Estimated by a model fitted to DFT

surrogate r2SCAN+rVV10 predicts that Fm-3m ScSb(100) on Fm-3m Au(110) has an interfacial work of separation of 1.7 J/m^2.
surrogate r2SCAN+rVV10 gives hexagonal PtSn(101̄0)/monoclinic Ni₃Sn₄(201̄) an interfacial work of separation of 1.7 J/m^2.
surrogate r2SCAN+rVV10 gives trigonal ZrS₂(0001)/hexagonal WSe₂(0001) an interfacial work of separation of 0.3 J/m^2.
surrogate r2SCAN+rVV10 predicts that antiperovskite Ti₃AlC(100)/L12 Ni₃Si(110) has an interfacial work of separation of 4.6 J/m^2.
surrogate r2SCAN+rVV10 predicts that monoclinic NbSb₂(201̄)/cubic Sr₃SnO(100) has an interfacial work of separation of 1.6 J/m^2.
surrogate r2SCAN+rVV10 predicts that L10 MnPt(101)/β-PbF₂(111) (remark: this method failed a lab check: work of separation) has an interfacial work of separation of 0.9 J/m^2.
surrogate r2SCAN+rVV10 gives V(110)/Ta-ended Ta₂N(0001) (remark: this method has passed no lab check, and failed one on pairs that react) an interfacial work of separation of 5.6 J/m^2.
surrogate r2SCAN+rVV10 gives Pm-3m BaZrO3(110) on Fm-3m K2Te(110) an interfacial work of separation of 0.7 J/m^2.
surrogate r2SCAN+rVV10 predicts that Pn-3m SiC2N4(110) on F-43m YPtSb(110) has an interfacial work of separation of 0.7 J/m^2.
surrogate r2SCAN+rVV10 gives P4/mbm V3B2(110) on P63/mmc Ru(0001) an interfacial work of separation of 5.8 J/m^2.
surrogate r2SCAN+rVV10 gives tetragonal TiH₂(101)/InSe(0001) [P6̄m2] (remark: this method failed a lab check: work of separation) an interfacial work of separation of 0.3 J/m^2.
surrogate r2SCAN+rVV10 gives orthorhombic Ag₂SO₄(001)/1:2 ordered perovskite Ba₃MgNb₂O₉(0001) an interfacial work of separation of 1.2 J/m^2.
surrogate r2SCAN+rVV10 gives P2/c InTaO4(010) on Immm Na2PtO2(011) an interfacial work of separation of 1.2 J/m^2.
surrogate r2SCAN+rVV10 predicts that tetragonal MnPd(110)/orthorhombic PtGe(011) has an interfacial work of separation of 2.5 J/m^2.
surrogate r2SCAN+rVV10 gives cubic RuAl(110)/cubic ZrN(100) an interfacial work of separation of 2.9 J/m^2.
surrogate r2SCAN+rVV10 predicts that hexagonal Tm(101̄1)/trigonal HfSe₂(0001) (remark: this method failed a lab check: work of separation) has an interfacial work of separation of 2.1 J/m^2.
surrogate r2SCAN+rVV10 predicts that rhombohedral PdCoO₂(011̄2)/orthorhombic In₄Se₃(010) (remark: this method failed a lab check: work of separation) has an interfacial work of separation of 0.7 J/m^2.
surrogate r2SCAN+rVV10 gives Fm-3m Ir(110) on Fm-3m CaF2(110) (remark: this method failed a lab check: work of separation) an interfacial work of separation of 1.2 J/m^2.
surrogate r2SCAN+rVV10 predicts that R-3m Y2C(10-14) on Ibam Ba2ZnSb2(010) (remark: this method failed a lab check: work of separation) has an interfacial work of separation of 0.9 J/m^2.
surrogate r2SCAN+rVV10 gives hexagonal Cd(0001)/rhombohedral CaCO₃(101̄1) (remark: this method failed a lab check: work of separation) an interfacial work of separation of 0.4 J/m^2.
surrogate r2SCAN+rVV10 predicts that P21/m Nb2Se3(10-1) on Fm-3m NdSb(100) has an interfacial work of separation of 0.7 J/m^2.
surrogate r2SCAN+rVV10 predicts that cubic NaBr(110)/rhombohedral CuRhO₂(011̄2) has an interfacial work of separation of 1.1 J/m^2.
surrogate r2SCAN+rVV10 gives Rh(001) on Na2O(110) (antifluorite structure) (remark: this method failed a lab check: a work of adhesion's change between two substrates) an interfacial work of separation of 1.6 J/m^2.
surrogate r2SCAN+rVV10 predicts that P42/mnm MgTa2O6(100) on P213 RuSi(100) has an interfacial work of separation of 1 J/m^2.